Surrogate-model predictions

ML-estimated r²SCAN+rVV10 gives rhombohedral CuFeO2 (01-12)/orthorhombic Ca2Si (001) a work of separation (WoS) of 1.41 J m⁻². ML-estimated r²SCAN+rVV10 predicts that rhombohedral Bi4Se3 (0001)/tetragonal TaO2 (100) has a work of separation (WoS) of 0.35 J m⁻². ML-estimated r²SCAN+rVV10 predicts that cubic Ni (100)/cubic ZnSe2 (110) (remark: this method failed a lab check: work of separation) has a work of separation (WoS) of 2.52 J m⁻². ML-estimated r²SCAN+rVV10 gives F-43m BP(100) on Pnma ThSe2(100) a work of separation (WoS) of 1.75 J m⁻². ML-estimated r²SCAN+rVV10 gives Fm-3m ThN(100) on P-4m2 InGaAs2(100) [zincblende (110)] (remark: this method failed a lab check: work of separation) a work of separation (WoS) of 1.43 J m⁻². ML-estimated r²SCAN+rVV10 gives P63/mmc Pt2Si3(10-10) on I4/mmm In(001) a work of separation (WoS) of 1.42 J m⁻². ML-estimated r²SCAN+rVV10 predicts that P63/mmc Re(10-11) on I4/mmm Th2N2Te(103) (remark: this method failed a lab check: work of separation) has a work of separation (WoS) of 2.35 J m⁻². ML-estimated r²SCAN+rVV10 predicts that hexagonal MgB2 (0001)/tetragonal Co2B (110) has a work of separation (WoS) of 5.31 J m⁻². ML-estimated r²SCAN+rVV10 predicts that P63/mmc Co(10-10) on P6/mmm YCu5(10-10) has a work of separation (WoS) of 3.63 J m⁻². ML-estimated r²SCAN+rVV10 predicts that P63/mmc MoSe2(0001) on Cmcm Ca3VN3(010) has a work of separation (WoS) of 0.67 J m⁻². ML-estimated r²SCAN+rVV10 predicts that Pnma Ni2Ge(101) on P2/c ScTaO4(010) (remark: this method failed a lab check: work of separation) has a work of separation (WoS) of 1.08 J m⁻². ML-estimated r²SCAN+rVV10 predicts that cubic YNi2 (110)/tetragonal TaAs (001) has a work of separation (WoS) of 4.55 J m⁻². ML-estimated r²SCAN+rVV10 predicts that Fm-3m Pb(110) on I41/amd SrCu2O2(100) (remark: this method failed a lab check: work of separation) has a work of separation (WoS) of 0.86 J m⁻². ML-estimated r²SCAN+rVV10 predicts that trigonal Li2CeN2 (0001)/cubic LiCl (100) has a work of separation (WoS) of 0.32 J m⁻². ML-estimated r²SCAN+rVV10 predicts that cubic LuIr2 (111)/cubic ThRh3 (111) has a work of separation (WoS) of 3.8 J m⁻². ML-estimated r²SCAN+rVV10 predicts that cubic TbMg (100)/orthorhombic Zr3AlN (021) has a work of separation (WoS) of 2.78 J m⁻². ML-estimated r²SCAN+rVV10 gives Fd-3m ZrMo2(100) on Pm-3m HoRh(100) a work of separation (WoS) of 4.73 J m⁻². ML-estimated r²SCAN+rVV10 predicts that hexagonal Co (10-11)/orthorhombic BaMgF4 (010) (remark: this method failed a lab check: work of separation) has a work of separation (WoS) of 0.46 J m⁻². ML-estimated r²SCAN+rVV10 predicts that tetragonal CdSnP2 (110)/cubic Mg2Sn (110) has a work of separation (WoS) of 1.13 J m⁻². ML-estimated r²SCAN+rVV10 predicts that cubic Li (100)/hexagonal Yb3Si5 (10-11) has a work of separation (WoS) of 1.7 J m⁻². ML-estimated r²SCAN+rVV10 gives hexagonal ZrTe (10-11)/cubic V (110) a work of separation (WoS) of 3.27 J m⁻². ML-estimated r²SCAN+rVV10 predicts that Im-3m V(100) on Fm-3m NaF(100) (remark: this method failed a lab check: work of separation) has a work of separation (WoS) of 0.36 J m⁻². ML-estimated r²SCAN+rVV10 predicts that tetragonal Hf2Si (001)/tetragonal AcOBr (001) (remark: this method failed a lab check: work of separation) has a work of separation (WoS) of 0.73 J m⁻². ML-estimated r²SCAN+rVV10 predicts that P21/m Nb2Se3(10-1) on I4/mmm Pt2Si(101) has a work of separation (WoS) of 1.01 J m⁻².